Surrogate-model predictions

formula & functional & remark & result \\
\hline
baddeleyite-type hafnium oxide (001)–iridium(111) interface & ML-estimated r²SCAN+rVV10 & this method failed a lab check: a work of adhesion's change between two substrates & interfacial cleavage energy 1.48 J/m^2 \\
niobium nitride (001)–titanium(0001) interface & ML-estimated r²SCAN+rVV10 & this method has passed no lab check, and failed one on pairs that react & interfacial cleavage energy 3.61 J/m^2 \\
BaCu$_2$O$_2$(001) with a zinc gallium telluride (100) overlayer & ML-estimated r²SCAN+rVV10 & - & work of separation (WoS) 0.62 J/m^2 \\
Fm-3m CaS(100) on F-43m ScAuSn(100) & ML-estimated r²SCAN+rVV10 & - & work of separation (WoS) 0.71 J/m^2 \\
V$_2$GaC(0001) with a neodymium monotelluride (100) overlayer & ML-estimated r²SCAN+rVV10 & - & work of separation (WoS) 2.34 J/m^2 \\
lanthanum hexaboride (111) with a hafnium ditelluride (0001) overlayer & ML-estimated r²SCAN+rVV10 & - & work of separation (WoS) 0.54 J/m^2 \\
cubic carbon(110) with a LiPb(10$\bar{1}$1) overlayer & ML-estimated r²SCAN+rVV10 & this method failed a lab check: work of separation & work of separation (WoS) 1.73 J/m^2 \\
sodium azide (01$\bar{1}$2) with a dinickel silicide (101) overlayer & ML-estimated r²SCAN+rVV10 & this method failed a lab check: work of separation & work of separation (WoS) 0.62 J/m^2 \\
nickel disilicide (110) with a magnesium(10$\bar{1}$0) overlayer & ML-estimated r²SCAN+rVV10 & - & work of separation (WoS) 1.71 J/m^2 \\
potassium manganese fluoride (111) with a discandium carbide (0001) overlayer & ML-estimated r²SCAN+rVV10 & this method failed a lab check: work of separation & work of separation (WoS) 2.79 J/m^2 \\
Fddd TiSi2(010) on F-43m ZnTe(111)B & ML-estimated r²SCAN+rVV10 & this method failed a lab check: work of separation & work of separation (WoS) 0.96 J/m^2 \\
platinum monogermanide (001) with a LaRh$_2$(100) overlayer & ML-estimated r²SCAN+rVV10 & - & work of separation (WoS) 3.03 J/m^2 \\
P21/c TaON(100) on Ibam Ba2ZnBi2(010) & ML-estimated r²SCAN+rVV10 & - & work of separation (WoS) 1.03 J/m^2 \\
barium zinc oxysulfide (010) with a neodymium monoselenide (100) overlayer & ML-estimated r²SCAN+rVV10 & this method failed a lab check: work of separation & work of separation (WoS) 0.71 J/m^2 \\
niobium nitride (110)–calcium(001) interface & ML-estimated r²SCAN+rVV10 & this method has passed no lab check, and failed one on pairs that react & interfacial cleavage energy 2.77 J/m^2 \\
hafnium carbide (100) with a PtIn$_2$(111) overlayer & ML-estimated r²SCAN+rVV10 & - & work of separation (WoS) 1.37 J/m^2 \\
diiron boride (101) with a molybdenum diboride (10$\bar{1}$4) overlayer & ML-estimated r²SCAN+rVV10 & - & work of separation (WoS) 3.84 J/m^2 \\
R-3m KErTe2(10-11) on P-3m1 ZrSe2(0001) & ML-estimated r²SCAN+rVV10 & - & work of separation (WoS) 0.22 J/m^2 \\
rhodium(III) sulfide (010) with a TiRe(110) overlayer & ML-estimated r²SCAN+rVV10 & this method failed a lab check: work of separation & work of separation (WoS) 4.05 J/m^2 \\
SrMg$_2$N$_2$(0001) with a KPrO$_2$(0001) overlayer & ML-estimated r²SCAN+rVV10 & - & work of separation (WoS) 0.45 J/m^2 \\
Bi$_2$OS$_2$(001) with a ScPtSb(100) overlayer & ML-estimated r²SCAN+rVV10 & - & work of separation (WoS) 0.87 J/m^2 \\
V$_3$Sb(111) with a Pt$_2$Ge$_3$(100) overlayer & ML-estimated r²SCAN+rVV10 & - & work of separation (WoS) 4.05 J/m^2 \\
zirconium ditelluride (0001) with a ScPd$_3$(100) overlayer & ML-estimated r²SCAN+rVV10 & - & work of separation (WoS) 1.64 J/m^2 \\
Fm-3m Co(110) on P-3m1 Nd2O2Se(0001) & ML-estimated r²SCAN+rVV10 & this method failed a lab check: work of separation & work of separation (WoS) 1.73 J/m^2 \\